Estimates, from a fitted model

Table. ML-estimated fundamental band gap [eV].
Ni0.513Fe2.442Co0.02O4 is 2.0
Nd<sub>10</sub>S<sub>14</sub>O (space group I4<sub>1</sub>/acd) is 2.6
Fe<sub>0.95</sub>In<sub>0.05</sub>F<sub>3</sub> is 4.0
TaRuO<sub>4</sub> is 1.1
Lu<sub>1.96</sub>Sn<sub>0.04</sub>O<sub>3</sub> is 5.6
GaSb<sub>0.98</sub>P<sub>0.02</sub> is 0.69
Cs<sub>2</sub>SeI<sub>2</sub>O<sub>11</sub> is 3.3
NaSi<sub>3</sub>Bi<sub>3</sub> is 0.70
Li<sub>2</sub>Si<sub>0.22</sub>CdSn<sub>0.78</sub>Se<sub>4</sub> is 2.1
K4SnSe4 (space group Pnma) is 2.3
CdAg2As0.04P1.96S6 is 2.5
Ta2CuS6 is 0.8
Pd<sub>0.97</sub>Mn<sub>0.03</sub>SO<sub>4</sub> is 2.2
Ba3Bi(VO4)3 is 2.7
Sm4Bi5AsS15 is 1.2
Nb<sub>2</sub>SO<sub>7</sub> is 3.4
Na<sub>2</sub>SrGeTe<sub>4</sub> is 1.4
NaBaSbS<sub>4</sub> is 2.6
Ba<sub>1.65</sub>La<sub>0.001</sub>SnO<sub>2.349</sub> is 2.3
BaAl4NiO8 (space group Imm2) is 4.2
LiGa<sub>2</sub>CuSe<sub>4</sub> is 2.1
MnV<sub>2</sub>Co<sub>3</sub>O<sub>10</sub> is 1.6
Rb<sub>2</sub>Sn<sub>0.93</sub>In<sub>0.08</sub>I<sub>5.92</sub> is 1.3
CsPbBr<sub>0.31</sub>Cl<sub>2.69</sub> is 2.9